copper gallium sulfide (Cu$_{3}$Ga$_{5}$S$_{8}$) (P422, #89)
functional: ML-DFT-r2SCAN
formation energy: -0.65 eV per atom

CuAlTe2 (I-42d)
functional: ML-r²SCAN+rVV10
isotopically pure average lattice thermal conductivity at room temperature (r2SCAN, BTE): 11.1 W m⁻¹ K⁻¹

chalcopyrite silver aluminum telluride, silver diffusing interstitially, ion charge: 1, path: the easiest
functional: ML-HSE06 on a learned potential's paths
diffusion energy barrier: 0.12 eV

GeIr$_{2}$Se$_{5}$ (P2/m, #10)
functional: ML-r²SCAN+rVV10
isotopically pure average lattice thermal conductivity at room temperature (r2SCAN, BTE): 19.2 W m⁻¹ K⁻¹

ordered Sr$_{0.2}$Ca$_{0.8}$O (C2/m, #12), lithium atom occupying a strontium lattice site
functional: ML-DD-RSH-CAM
remark: further charges may be stable
(0/-) defect level above the top of the valence band: 1.80 eV

stack with a mixed oxide of zirconium (75%) and titanium (25%) between amorphous SiO$_{2}$ and amorphous HfO$_{2}$
functional: ML-DFT-r2SCAN
remark: a learned potential made the glass; this method failed a lab check; the HfO2 is largely crystalline
Vth change: -0.063 V

Si (111) with a VP overlayer, with interfacial Ge
functional: ML-DFT-r2SCAN
specific interface energy γ$_{i}$: 1.44 J m⁻²

La2Ni3 on ZnTe(001)
functional: ML-DFT-r2SCAN
specific interface energy γ$_{i}$: -1.42 J m⁻²

Cs$_{2}$TeO$_{2}$F$_{4}$ (C2/m, #12)
functional: ML-r²SCAN+rVV10
hole effective mass m$_{p}$*: 7.6 mₑ

amorphous In$_{0.12}$Sn$_{0.06}$As$_{0.07}$Se$_{0.75}$
functional: ML-r²SCAN with HSE06's shift
remark: a learned potential made the glass; this method failed a lab check
estimated Tauc-plot optical bandgap: 1.26 eV

AgS2IO8 (C2/m)
functional: ML-r²SCAN+rVV10
hole effective mass m$_{p}$*: 4.9 mₑ

Sc$_{3}$O$_{2}$S$_{2}$ (R$\bar{3}$m, #166), (10$\bar{1}$1)-oriented surface
functional: ML-DFT-PBEsol
surface formation energy: 0.84 J m⁻²